K0.5Ag0.5TaO3/SrSnO3 heterostructure (substrate: PbZr0.25Hf0.75O3(001)) by an ML model of a dielectric-dependent hybrid+SOC (remark: this method failed a lab check) → electron barrier from the first layer into the second -0.2 eV
PbHfO3/KTaO3 on PbHfO3(001) by an ML model of a dielectric-dependent hybrid+SOC (remark: this method failed a lab check) → electron barrier from the first layer into the second -0.6 eV
AgSbO3/PbSn0.25Ti0.75O3 heterostructure (substrate: BaHf0.5Ge0.5O3(001)) by an ML model of a dielectric-dependent hybrid+SOC (remark: this method failed a lab check) → electron barrier from the first layer into the second 1.8 eV
NaNbO3/YSc0.25In0.75O3 on KTa0.25Nb0.75O3(001) by an ML model of a dielectric-dependent hybrid+SOC (remark: this method failed a lab check) → electron barrier from the first layer into the second 2.3 eV